These calculated values have been blurred a little, so none is exact.

We report the approximate HSE06 migration barrier (in all three dimensions) for Be migration by the interstitial mechanism in GaSb (F-43m, zinc-blende, charge +2) (remark: r2SCAN's barrier changed by +0.40 eV from the smaller supercell to the larger, so it may not be converged in the cell's size) as about 0.4 eV.
Approximate HSE06 predicts the binding energy (positive if they attract) (between neutral defects) for Zr-site Y complexed with O-site Cl (YZr–ClO) in m-ZrO2 to be about 4.24 eV.
Note on substitutional Se on the As site at the In0.25Ga0.75As/GaAs(001) interface (incorporated dose: 1.56x10^14 at/cm2): segregation energy (from the interior of GaAs) with approximate r²SCAN is about -0.19 eV.
Modelling Cl as an interstitial at the interface of Ge on Si(110) (1.59×10¹⁴ per cm²) (remark: another sort of site lies lower) with approximate r²SCAN, one finds that the segregation energy (from the interior of Si) is -0.13 eV.
We consider F on O's site next to Si on Ga's site in InGaZnO4 (P2/m, an ordered alloy), for which the approximate HSE06 binding energy (positive if they attract) (Fermi level at the conduction band's bottom) is about -0.1 eV.
We report the approximate r²SCAN+rVV10 with HSE06 band edges electron barrier from the lower sheet into the upper for WSTe/PdSe2 bilayer as about 0.4 eV.
The approximate HSE06 metastable transition level below conduction band (-2/-3) for Hf-site Mg complexed with Hf-site Ca (MgHf–CaHf) in monoclinic HfO2 (P2_1/c) (remark: the host may rearrange around Ca_Hf–Mg_Hf(-2)) is 3.1 eV.
With approximate PBE0, the binding energy (positive if they attract) (Si_La(+1) + Zr_La(+1) → Si_La–Zr_La(+2)) for La-site Zr complexed with La-site Si (ZrLa–SiLa) in A-La2O3 is about 0.25 eV.
We report the approximate r²SCAN+rVV10 with HSE06 band edges electron barrier from the lower sheet into the upper for MoSi2N4 on PtTeS as 1.7 eV.
As for Al-site Mg complexed with Al-site Ca (MgAl–CaAl) in AlN, the binding energy (positive if they attract) (between neutral defects) with approximate HSE06 comes out at 0.3 eV.
Evaluating the electron barrier from the lower sheet into the upper for MoTe2 on PtO2 with approximate r²SCAN+rVV10 with HSE06 band edges gives 0.84 eV.
Modelling Al-site Zn complexed with Al-site Zn (ZnAl–ZnAl) in AlN with approximate PBE0, one finds that the binding energy (positive if they attract) (Zn_Al(0) + Zn_Al(+1) → Zn_Al–Zn_Al(+1)) is about 0.0 eV.
If approximate r²SCAN is used for the Ti(Ge) alloy at 850 K, the resulting segregation energy at the deepest site is 0.01 eV.
Note that the approximate r²SCAN unrelaxed work of separation for largely disordered Ir3La on amorphous ZrO2 (remark: a learned potential made the glass) is 3.40 J/m².
The approximate dielectric-dependent hybrid with spin–orbit coupling number for the hole barrier from the first layer into the second of the β-AlIn0.25Ga0.75O3/β-Al1.5In0.5O3 interface on a (001) β-Ga2O3 substrate (remark: this method failed a lab check: barrier for holes) is about 0.08 eV.
Next is crystalline W3VC4 on amorphous Al2O3, interfacial oxygen 2 nm⁻² (remark: a learned potential made the glass), where approximate r²SCAN puts the unrelaxed work of separation at about 1.53 J/m².
For the hole barrier from the lower sheet into the upper for GaSe/CdPSe3 bilayer (remark: this method failed a lab check: barrier for holes), the approximate r²SCAN+rVV10 with HSE06 band edges value is about -0.03 eV.
